cubic ZrMo<sub>2</sub>(111) grown on cubic Cu<sub>3</sub>TaSe<sub>4</sub>(110) was studied in ML-r2SCAN+rVV10 (remark: this method failed a lab check), where its ideal work of separation equals 2.57 J m-2.

Within ML-r2SCAN+D4, orthorhombic Li1 Mn1 Se2 [Pbcn, No. 60] is found to have a predicted band gap of 0.00 eV.